Formula, Symmetry, Case, Functional, Remark, Result
ZrCoGa, I4̄3d, -, ML-r2SCAN, -, plasma energy ħω_p 1.77 eV
Zr16B3, C2/c, (100) surface, ML-r2SCAN, -, work function 3.40 eV
Ca₂HfPt₃, R3̄m, -, ML-r2SCAN, -, estimated energy band gap 0.00 eV
bilayer CaMgP2Se6, -, -, ML-r2SCAN+rVV10, this method failed a lab check, reversible work of separation per unit interface area 0.222 J m-2
Tl₂HfO₃, Cmc2₁, -, ML-HSE06, -, estimated energy band gap 2.97 eV
K₂MoF₅, C2/c, -, ML-r2SCAN+rVV10, without LO-TO splitting, highest optical phonon frequency at Γ 552 1/cm
MgTa4Al3Pd24, Amm2, (001) surface, ML-RPBE, -, RPBE-calculated oxygen adsorption energy ΔE_O* 0.51 eV
RuAl(110)–monolayer ZrS₂ interface, -, -, ML-r2SCAN+rVV10, -, unrelaxed work of separation W_sep 1.99 J m-2
LiBaSrIrO₆, P4/nmm, -, ML-r2SCAN, -, estimated energy band gap 0.00 eV
Pr5InGeOs, P-3, -, ML-r2SCAN, -, formation energy per atom -0.46 eV per atom
BaCdSeS, I2₁2₁2₁, temperature: 300, ML-r2SCAN, -, "isotopically pure average lattice thermal conductivity at 300 K (r2SCAN, BTE) 0.99 W/mK"
Rb3SnI7, Cm, -, ML-r2SCAN+rVV10, -, ε(0) 7.4